Approximate values from a learned model for materials that may not exist

ML-r²SCAN+rVV10 gives amorphous Si52La19Y15Hf14 oxynitride with 18% N (remark: a learned potential made the glass) a density of 4.83 g/cm³. ML-r²SCAN+rVV10 predicts that amorphous Zn76W14Hf8Ga2 oxide (remark: a learned potential made the glass) has a density of 6.36 g/cm³. ML-r2SCAN meta-GGA gives amorphous cobalt-magnesium-boron (61 at.% Co, 15 at.% Mg and 24 at.% B) (remark: a learned potential made the glass) a density of 6.64 g/cm³. ML-r²SCAN+rVV10 predicts that amorphous zirconium-arsenic-selenium (29 at.% Zr, 36 at.% As and 35 at.% Se) (remark: a learned potential made the glass) has a density of 5.31 g/cm³. ML-r²SCAN+rVV10 gives amorphous Zn91Al9 oxide (remark: a learned potential made the glass) a density of 5.24 g/cm³. ML-r2SCAN meta-GGA predicts that amorphous Zr32Nb35Na18Ti15 (remark: a learned potential made the glass) has a density of 5.58 g/cm³. ML-r²SCAN+rVV10 predicts that amorphous Hf-Y-Al-O (cation ratio Hf:Y:Al = 63:29:8) (remark: a learned potential made the glass) has a density of 7.89 g/cm³. ML-r²SCAN+rVV10 gives amorphous Nb-doped Al$_{2}$O$_{3}$ (9 cation % Nb) (remark: a learned potential made the glass) a density of 3.44 g/cm³. ML-r2SCAN meta-GGA predicts that amorphous Mo70Fe15Hf15 (remark: a learned potential made the glass) has a density of 10.56 g/cm³. ML-r²SCAN+rVV10 predicts that amorphous germanium-tellurium-selenium-sulfur (35 at.% Ge, 9 at.% Te, 52 at.% Se and 4 at.% S) (remark: a learned potential made the glass) has a density of 4.36 g/cm³. ML-r²SCAN+rVV10 predicts that amorphous Si-Zr-Al-Ti-O (cation ratio Si:Zr:Al:Ti = 50:25:19:6) (remark: a learned potential made the glass) has a density of 3.20 g/cm³. ML-r2SCAN meta-GGA predicts that amorphous Zr55Co16N29 (remark: a learned potential made the glass) has a density of 6.79 g/cm³. ML-r²SCAN+rVV10 gives amorphous Zn72P21Si7 oxide (remark: a learned potential made the glass) a density of 4.47 g/cm³. ML-r²SCAN+rVV10 predicts that amorphous Nb-Ti-Lu-Ta-O (cation ratio Nb:Ti:Lu:Ta = 37:21:22:20) (remark: a learned potential made the glass) has a density of 6.03 g/cm³. ML-r²SCAN+rVV10 predicts that amorphous Nb72Ti19Ta9 oxide (remark: a learned potential made the glass) has a density of 4.48 g/cm³. ML-r2SCAN meta-GGA predicts that amorphous Ta$_{8}$AlZr (remark: a learned potential made the glass) has a density of 14.01 g/cm³. ML-r²SCAN+rVV10 gives amorphous silicon-arsenic-antimony-selenium (10 at.% Si, 22 at.% As, 43 at.% Sb and 25 at.% Se) (remark: a learned potential made the glass) a density of 5.14 g/cm³. ML-r²SCAN+rVV10 predicts that amorphous Ta61Ti21Pb18 oxide (remark: a learned potential made the glass) has a density of 7.19 g/cm³. ML-r²SCAN+rVV10 predicts that amorphous Ge12S88 (remark: a learned potential made the glass) has a density of 2.25 g/cm³. ML-r²SCAN+rVV10 predicts that amorphous silicon-arsenic-tellurium (14 at.% Si, 6 at.% As and 80 at.% Te) (remark: a learned potential made the glass) has a density of 5.14 g/cm³. ML-r²SCAN+rVV10 predicts that amorphous Pd37Si33Ga30 oxide (remark: a learned potential made the glass) has a density of 4.27 g/cm³. ML-r²SCAN+rVV10 gives amorphous Al-Sn-Zn-O (cation ratio Al:Sn:Zn = 39:31:30) (remark: a learned potential made the glass) a density of 5.12 g/cm³. ML-r²SCAN+rVV10 predicts that amorphous Si47Ge46B7 oxide (remark: a learned potential made the glass) has a density of 2.86 g/cm³. ML-r²SCAN+rVV10 gives amorphous gallium-germanium-tellurium (50 at.% Ga, 12 at.% Ge and 38 at.% Te) (remark: a learned potential made the glass) a density of 5.41 g/cm³.